Estimates from a network trained on simulations for materials that may not exist (not simulated directly)

Task: estimate the ML-r2SCAN and HSE06 result for Sr10Ca5Nb3N15 (Pbcm).
Answer: ion-clamped dielectric constant 5.07

Task: estimate the ML-HSE06, on the structure from r2SCAN+U result for orthorhombic Ca4NiTiV2O12 (Cmmm, #65).
Answer: ion-clamped dielectric constant 5.47

Task: estimate the ML-r2SCAN meta-GGA result for tetragonal K2NdNb2O7Cl (P4/mmm, #123).
Answer: ion-clamped dielectric constant 3.83

Q: What does ML-r2SCAN meta-GGA give for monoclinic CaMg3SiGe3N8 (Cm, #8)?
A: The ion-clamped dielectric constant is 4.64.

Q: What does ML-r2SCAN meta-GGA give for monoclinic Sr7Li2CaSb4H6 (P2_1/m, #11)?
A: The ion-clamped dielectric constant is 6.93.

Task: estimate the ML-r2SCAN meta-GGA result for tetragonal Rb2CeTe5 (I4/mcm, #140).
Answer: ion-clamped dielectric constant (r²SCAN) 10.5

Task: estimate the ML-r2SCAN meta-GGA result for CuSmN2O6 (P21).
Answer: ion-clamped dielectric constant 3.59

Q: What does ML-HSE06 hybrid DFT give for monoclinic MgSr(SO4)2 (P2_1/c, #14)?
A: The ion-clamped dielectric constant is 2.44.

Q: What does ML-r2SCAN meta-GGA give for tetragonal Li8Mn16I5Br35 (P4_2/m, #84)?
A: The ion-clamped dielectric constant is 3.72.

Q: What does ML-r2SCAN meta-GGA give for tetragonal TiHfO4 (I4_1md, #109)?
A: The ion-clamped dielectric constant is 5.56.

Q: What does ML-HSE06, on the structure from r2SCAN give for monoclinic Ca2LaTaO6 (C2/m, #12)?
A: The ion-clamped dielectric constant from the HSE06 hybrid functional is 3.88.

Q: What does ML-r2SCAN meta-GGA give for monoclinic Ti12GeMo2O32 (C2, #5)?
A: The ion-clamped dielectric constant (r²SCAN) is 6.00.

Q: What does ML-HSE06 hybrid DFT give for trigonal Gd2GaF9 (P-3m1, #164)?
A: The ion-clamped dielectric constant is 2.05.

Q: What does ML-r2SCAN meta-GGA give for cubic CdAl2Te4 (Fd-3m, #227)?
A: The ion-clamped dielectric constant (r²SCAN) is 9.3.

Task: estimate the ML-r2SCAN meta-GGA result for trigonal BaAlGeH (P3m1, #156).
Answer: ion-clamped dielectric constant 12.5

Task: estimate the ML-HSE06 hybrid DFT result for monoclinic WOF4 (P2_1/c, #14).
Answer: ion-clamped dielectric constant 2.38

Task: estimate the ML-HSE06 hybrid DFT result for rhombohedral AgBiSe2 (R-3m, #166).
Answer: ion-clamped dielectric constant 17.6

Task: estimate the ML-r2SCAN+U and HSE06 result for tetragonal Ba2FeO3F (P4/nmm, #129).
Answer: ion-clamped dielectric constant 3.83

Q: What does ML-r2SCAN meta-GGA give for trigonal NaSnSbTe3 (P3m1, #156)?
A: The ion-clamped dielectric constant (r²SCAN) is 20.9.

Task: estimate the ML-r2SCAN meta-GGA result for trigonal Ba2HgF6 (P-31m, #162).
Answer: ion-clamped dielectric constant (r²SCAN) 2.54

Q: What does ML-HSE06 hybrid DFT give for Na2Ho2Ge2SO7 (P21/c)?
A: The ion-clamped dielectric constant is 3.29.

Q: What does ML-HSE06 hybrid DFT give for orthorhombic K3AlF6 (Pna2_1, #33)?
A: The ion-clamped dielectric constant is 1.87.

Task: estimate the ML-HSE06 hybrid DFT result for tetragonal CaHgZn2S4 (I-42m, #121).
Answer: ion-clamped dielectric constant 5.17

Task: estimate the ML-r2SCAN meta-GGA result for orthorhombic SrZrV2O8 (Pccm, #49).
Answer: ion-clamped dielectric constant 3.86

Q: What does ML-r2SCAN meta-GGA give for orthorhombic ScBiTe3 (Pbam, #55)?
A: The ion-clamped dielectric constant (r²SCAN) is 13.6.

Q: What does ML-HSE06 hybrid DFT give for tetragonal Na2PdF4 (I4/mmm, #139)?
A: The ion-clamped dielectric constant is 2.18.

Task: estimate the ML-HSE06, on the structure from r2SCAN+U result for orthorhombic Sr4NiO5 (Immm, #71).
Answer: ion-clamped dielectric constant 3.72

Q: What does ML-r2SCAN meta-GGA give for orthorhombic KGeTaO5 (Pnna, #52)?
A: The ion-clamped dielectric constant is 3.42.

Q: What does ML-r2SCAN and r2SCAN+rVV10 give for orthorhombic Y4GaBSe9 (Cmc2_1, #36)?
A: The ion-clamped dielectric constant is 7.33.

Q: What does ML-r2SCAN meta-GGA give for orthorhombic CoInZrS3 (Cmcm, #63)?
A: The ion-clamped dielectric constant is 13.1.

Task: estimate the ML-HSE06 hybrid DFT result for monoclinic Y2ZrFeO6 (P2_1/c, #14).
Answer: ion-clamped dielectric constant 4.24

Q: What does ML-r2SCAN and HSE06 give for CuScGaF7 (P-1)?
A: The ion-clamped dielectric constant is 2.24.